# Predictions of a model fitted to DFT for known or invented materials

crystal; functional; remark; static relative permittivity
Ge31As10Se59 glass (at.%); ML-DFT-r2SCAN; a learned potential made the glass; 10.6
amorphous Se39Zn35Al13Zr13 oxide; ML-DFT-r2SCAN; a learned potential made the glass; 11.3
(TeO2)0.5(HfO2)0.28(SnO2)0.22 glass; ML-DFT-r2SCAN; a learned potential made the glass; 16.2
Ge11As28Te34S27 glass (at.%); ML-DFT-r2SCAN; a learned potential made the glass; 15.3
Sb34Te25Se41 glass (at.%); ML-DFT-r2SCAN; a learned potential made the glass; 35.8
SnO2–ZnO–In2O3 glass (56.1 mol% SnO2, 38.1 mol% ZnO, 5.8 mol% In2O3); ML-DFT-r2SCAN; a learned potential made the glass; 14.8
amorphous Si39N46O15 at 2.184 g/cm³; ML-DFT-r2SCAN; a learned potential made the glass; 6.32
amorphous In67Co33 oxide; ML-DFT-r2SCAN; a learned potential made the glass; 15.8
Si66N29H5 glass (2.383 g/cm3); ML-DFT-r2SCAN; a learned potential made the glass; 12.9
(SiO2)0.84(BaO)0.16 glass; ML-DFT-r2SCAN; a learned potential made the glass; 5.85
amorphous Si51Bi31Co18 oxide; ML-DFT-r2SCAN; a learned potential made the glass; 10.3
Hf0.9Al0.1O1.254N0.464 glass; ML-DFT-r2SCAN; a learned potential made the glass; 21.5
(La2O3)0.22(ZrO2)0.427(TiO2)0.354 glass; ML-DFT-r2SCAN; a learned potential made the glass; 24.3
Hf0.45B0.42Si0.13O0.804N0.658 glass; ML-DFT-r2SCAN; a learned potential made the glass; 13.1
(B2O3)0.434(Bi2O3)0.205(TiO2)0.361 glass; ML-DFT-r2SCAN; a learned potential made the glass; 14.1
(HfO2)0.734(Y2O3)0.13(ZrO2)0.136 glass; ML-DFT-r2SCAN; a learned potential made the glass; 19.9
amorphous Sb53S47; ML-DFT-r2SCAN; a learned potential made the glass; 24.5
amorphous Hf64Sc28Zr8 oxynitride with 17% N; ML-DFT-r2SCAN; a learned potential made the glass; 22.0
Al0.49In0.37Si0.14O1.303N0.178 glass; ML-DFT-r2SCAN; a learned potential made the glass; 11.1
(MgO)0.81(Al2O3)0.19 glass; ML-DFT-r2SCAN; a learned potential made the glass; 9.5
amorphous Cu51Zr49 oxynitride with 22% N; ML-DFT-r2SCAN; a learned potential made the glass; 21.9
amorphous Ge61Ga20Nb19 oxide; ML-DFT-r2SCAN; a learned potential made the glass; 8.3
B0.74Ca0.21Al0.05O0.64N0.503 glass; ML-DFT-r2SCAN; a learned potential made the glass; 7.22
Si0.63Al0.37O0.112N1.135 glass; ML-DFT-r2SCAN; a learned potential made the glass; 9.3
amorphous Ti69In31 oxide; ML-DFT-r2SCAN; a learned potential made the glass; 26.0
(Al2O3)0.29(BaO)0.477(HfO2)0.232 glass; ML-DFT-r2SCAN; a learned potential made the glass; 12.3
Si93N7 glass (2.375 g/cm3); ML-DFT-r2SCAN; a learned potential made the glass; 17.0
Zn52C44H4 glass (at.%, 2.543 g/cm3); ML-DFT-r2SCAN; a learned potential made the glass; 15.9
B73C14H13 glass (1.436 g/cm3); ML-DFT-r2SCAN; a learned potential made the glass; 8.8
(PbO)0.87(SiO2)0.13 glass; ML-DFT-r2SCAN; a learned potential made the glass; 18.4
amorphous Al50Si41Mg9 oxide; ML-DFT-r2SCAN; a learned potential made the glass; 6.40
melt-quenched amorphous Bi27.2Si8.4B2.7O61.7; ML-DFT-r2SCAN; a learned potential made the glass; 20.6